# ML estimates for materials that may not exist (not first-principles results)

[ML-r²SCAN] Rb₃Li₄TaTe₄S₈ [P2₁]: maximum IR mode intensity = 660 km/mol
[ML-r²SCAN and HSE06] CaCuP2O7 [R-3]: maximum IR mode intensity = 2128 km/mol
[ML-r²SCAN+U and HSE06] KBeF₄ [P2₁/c]: maximum IR mode intensity = 538 km/mol
[ML-r²SCAN+rVV10 and HSE06] CoSnF₄ [C2]: maximum IR mode intensity = 298 km/mol
[ML-r²SCAN] AuAlTe₂ [Ibam]: maximum IR mode intensity = 384 km/mol
[ML-r²SCAN and HSE06] BaSiRuO₆ [P3̄1c]: maximum IR mode intensity = 3883 km/mol
[ML-r²SCAN+rVV10 and r²SCAN] Cd₂GeSiAs₄ [I4̄]: maximum IR mode intensity = 539 km/mol
[ML-r²SCAN+U and HSE06] WSi₂S₆ [C2]: maximum IR mode intensity = 684 km/mol
[ML-PBEsol+U] Lu₂Cu₃PdO₈ [C2/m]: maximum IR mode intensity = 1540 km/mol
[ML-r²SCAN] Dy₄In₆Se₂O₁₇ [C2/c]: maximum IR mode intensity = 2782 km/mol
[ML-r²SCAN+rVV10 and r²SCAN] MgGa₂Se₄ [C2/m]: maximum IR mode intensity = 475 km/mol
[ML-r²SCAN+rVV10 and r²SCAN] MgHgCl₄O₁₆ [I4̄]: maximum IR mode intensity = 3901 km/mol